# Surrogate-model predictions for materials that may not exist (not calculations)

Task: estimate the ML-r2SCAN+rVV10 result for amorphous As24Ca10Si14Se52 (remark: a learned potential made the glass).
Answer: Young's modulus 18.1 GPa